Estimates for ideal, clean interfaces

Crystal & Method & Remark & Work of separation W$_{sep}$ [J m⁻²] \\
\hline
Ce(001) on VSi2(0001) (C40 structure) & ML-estimated r²SCAN+rVV10 & this method has passed no lab check, and failed one on pairs that react & 3 \\
K$_{2}$PdCl$_{4}$(001) deposited on CaSO$_{4}$(010) & ML-estimated r²SCAN+rVV10 & - & 0.2 \\
P-6m2 TaN(10-10) on P63/mmc Sr(0001) & ML-estimated r²SCAN+rVV10 & - & 2.1 \\
Au(110) deposited on PtTe(0001) & ML-estimated r²SCAN+rVV10 & - & 1.3 \\
hexagonal GaN(0001)A deposited on RbLaO$_{2}$(0001) & ML-estimated r²SCAN+rVV10 & - & 0.6 \\
La(001) deposited on Sr-terminated SrZrO$_{3}$(101) & ML-estimated r²SCAN+rVV10 & this method failed a lab check: a work of adhesion's change between two substrates & 1 \\
TmAu(100) deposited on MgCu$_{2}$(111) & ML-estimated r²SCAN+rVV10 & - & 2.8 \\
CoPt(100) deposited on CuMnAs(100) & ML-estimated r²SCAN+rVV10 & - & 3.6 \\
ZrSi$_{2}$(010) deposited on CuAl$_{2}$(211) & ML-estimated r²SCAN+rVV10 & - & 3.1 \\
Ir(111) deposited on NaF(001) & ML-estimated r²SCAN+rVV10 & this method failed a lab check: a work of adhesion's change between two substrates & 0.5 \\
Cd(0001) on NaCl(110) (rock salt structure) & ML-estimated r²SCAN+rVV10 & this method failed a lab check: a work of adhesion's change between two substrates & 0.3 \\
ZrIr$_{3}$(100) deposited on WB(112) & ML-estimated r²SCAN+rVV10 & - & 5.2 \\